Calculated results with some random noise added

When Va_N-C_N in c-BN is calculated with approximate HSE06 hybrid DFT (remark: C_N–v_N can rearrange into a lower defect; v_N can rearrange into a lower defect), the E_bind ((C_N–Va_N) (q = -2) formed from C_N (q = -1) + Va_N (q = -1), > 0 is attractive) is -0.36 eV.

We ran approximate HSE06 hybrid DFT on Va_Ge-As_Si in zinc-blende Si0.5Ge0.5 (ordered alloy phase) (remark: As_Si–v_Ge(-1) can rearrange into a lower defect; v_Ge(-2) can rearrange into a lower defect) and found that its E_bind ((As_Si–Va_Ge) (q = -1) formed from As_Si (q = +1) + Va_Ge (q = -2), > 0 is attractive) is 1.78 eV.

When Sr_Hf-N_O in monoclinic ordered Hf0.5Zr0.5O2 (space group Pc) (ordered alloy phase) is calculated with approximate HSE06 hybrid DFT, the E_bind ((N_O–Sr_Hf) (q = 0) formed from N_O (q = +2) + Sr_Hf (q = -2), > 0 is attractive) is 1.45 eV.

We ran approximate HSE06 hybrid DFT on H_i-Sb_Si in Si-I and found that its E_bind (neutral defects, > 0 is attractive) is 1.41 eV.

We ran approximate HSE06 hybrid DFT on Mg_Al-Ga_Al in theta-Al2O3 and found that its E_bind ((Ga_Al–Mg_Al) (q = 0) formed from Ga_Al (q = 0) + Mg_Al (q = 0), > 0 is attractive) is -0.29 eV.

When Si_Y-Ge_Y in cubic Y2O3 is calculated with approximate HSE06 hybrid DFT, the E_bind (neutral defects, > 0 is attractive) is 2.56 eV.

We ran approximate HSE06 hybrid DFT on N_O-N_O in cubic Cu2O (space group Pn-3m) and found that its E_bind (neutral defects, > 0 is attractive) is -0.07 eV.

When Sc_Hf-F_O in baddeleyite-type HfO2 is calculated with approximate HSE06 hybrid DFT, the E_bind ((F_O–Sc_Hf) (q = +1) formed from F_O (q = +1) + Sc_Hf (q = 0), > 0 is attractive) is -0.01 eV.

We ran approximate HSE06 hybrid DFT on O_N-N_O in sinoite (Si2N2O) and found that its E_bind ((N_O–O_N) (q = 0) formed from N_O (q = -1) + O_N (q = +1), > 0 is attractive) is 1.27 eV.

When Va_N-Ge_Ga in wurtzite GaN is calculated with approximate HSE06 hybrid DFT, the E_bind ((Ge_Ga–Va_N) (q = 0) formed from Ge_Ga (q = +1) + Va_N (q = -1), > 0 is attractive) is 1.02 eV.

When Zr_Al-Ca_Al in wurtzite AlN (space group P6_3mc) is calculated with approximate HSE06 hybrid DFT, the E_bind (neutral defects, > 0 is attractive) is 4.28 eV.

When N on O's site next to Sr on La's site in hexagonal La2O3 (space group P-3m1) is calculated with approximate HSE06 hybrid DFT, the E_bind ((N_O–Sr_La) (q = -2) formed from N_O (q = -1) + Sr_La (q = -1), > 0 is attractive) is -0.63 eV.